Estimates, from a fitted model

# ML-estimated band gap [electronvolts]; ML-estimated Debye characteristic temperature [K]; ML-estimated tensile modulus [GPa]; ML-estimated low-frequency dielectric constant; ML-estimated atomic volume Ω [Å³]
Br<sub>0.31</sub>I<sub>0.69</sub>, 1.4 100 12.6 5.2 41
Sr<sub>2</sub>Ge<sub>2</sub>MoS<sub>6</sub>O, 2.4 280 59 10 23
Cd<sub>2</sub>TeO<sub>3</sub>, 2.6 240 61 13 16.3
Na<sub>2</sub>Y<sub>2</sub>GeS<sub>6</sub> [Fdd2], 3.1 270 48.6 11 24
Ag<sub>0.3</sub>Li<sub>0.7</sub>Zn<sub>2</sub>GaSe<sub>4</sub>, 2.4 250 62 9 23
EuCu<sub>2</sub>GeTe<sub>0.4</sub>S<sub>3.6</sub>, 2.1 270 69 11 21
MgCd1.3Be0.7S3, 3.6 300 63 8 21
LaCsZnSe<sub>3</sub>, 2.8 170 34.0 11 32